Machine-learning estimates, not calculations

surrogate r2SCAN+rVV10 predicts that tetragonal ZrH2(101) on rhombohedral RbHoS2(10-14) (remark: this method failed a lab check: work of separation) has a work of separation W_sep of 0.8 J m-2. surrogate r2SCAN+rVV10 gives C2/m Hf2Te(001) on P63/mmc Ti2AlN(0001) a work of separation W_sep of 2.6 J m-2. surrogate r2SCAN+rVV10 gives Pm-3m MgAg(110) on Cmcm ZrSi(010) a work of separation W_sep of 2.1 J m-2. surrogate r2SCAN+rVV10 gives defect chalcopyrite ZnAl2Te4(100) on cubic CdS(110) a work of separation W_sep of 0.2 J m-2. surrogate r2SCAN+rVV10 gives hexagonal HfB2(10-11) on orthorhombic As2O5(101) (remark: this method failed a lab check: work of separation) a work of separation W_sep of 3.1 J m-2. surrogate r2SCAN+rVV10 predicts that trigonal Co2AlSi2(11-20) on cubic BAs(110) (remark: this method failed a lab check: work of separation) has a work of separation W_sep of 2.1 J m-2. surrogate r2SCAN+rVV10 gives hexagonal Tm(10-11) on orthorhombic IrSi(010) a work of separation W_sep of 4.1 J m-2. surrogate r2SCAN+rVV10 predicts that Fm-3m Cu(100) on Cmcm DyCl3(021) (remark: this method failed a lab check: work of separation) has a work of separation W_sep of 0.6 J m-2.